# Machine-learning estimates

[ML-DFT (r2SCAN)] Li7BiSe2 (C2/m): gap slope with pressure = 7 meV/GPa